Estimates, from a fitted model

Columns: ML-estimated H_V [gigapascals]; ML-estimated mean atomic volume [Å³]; ML-estimated volume modulus [GPa]; ML-estimated Debye temperature [kelvin]; ML-estimated enthalpy of formation from the elements [eV/atom]
CaHf4Cu3O12 (Im-3, no. 204): 12.4 11.17 200 493 -2.9
Ti1.8Ta3.2AlC4: 8.2 12.16 233 515 -0.78
WGe12 (Im-3, no. 204): 5.5 18.78 86 323 0.04
PrSnAgSe3 (Pnma, no. 62): 1.53 25.6 48.6 203 -1.1
HfHo2Sn: 2.41 25.9 70 215 -0.57
ScAl2Ge2: 4.17 19.25 82 361 -0.47
VTaTiNbSC5: 21.8 10.82 253 648 -0.68
K2EuPSe5: 1.57 29.2 23.1 159 -1.2